Estimates for ideal, clean interfaces

Compound & Functional & Remark & Result \\
\hline
film of orthorhombic Pd$_3$Te$_2$(010) on tetragonal TiSb$_2$(112) & ML-r2SCAN+rVV10 & - & work of interfacial separation 1.7 J/m² \\
film of A15 Nb$_3$Te(111) on α-SrTa$_2$O$_6$(101) & ML-r2SCAN+rVV10 & this method failed a lab check: work of separation & work of interfacial separation 1.7 J/m² \\
film of cubic Ba$_3$SnO(100) on orthorhombic MoO$_3$(100) & ML-r2SCAN+rVV10 & this method failed a lab check: work of separation & work of interfacial separation 2.4 J/m² \\
bixbyite-type Sc$_2$O$_3$(110)/In(101) interface & ML-r2SCAN+rVV10 & this method failed a lab check: a work of adhesion's change between two substrates & work of separation (WoS) 0.8 J/m² \\
film of fcc Ag(100) on β-NaN$_3$(11$\bar{2}$0) & ML-r2SCAN+rVV10 & this method failed a lab check: work of separation & work of interfacial separation 0.4 J/m² \\
film of cubic TaIr$_3$(111) on orthorhombic SrCaGe(001) & ML-r2SCAN+rVV10 & this method failed a lab check: work of separation & work of interfacial separation 2.4 J/m² \\
film of B2 VTc(110) on oP$_{10}$-CrB$_4$(101) & ML-r2SCAN+rVV10 & - & work of interfacial separation 4.6 J/m² \\
P-3m1 PdTe2(0001) on R-3m GaGeTe(0001) & ML-r2SCAN+rVV10 & this method failed a lab check: work of separation & work of interfacial separation 0.4 J/m² \\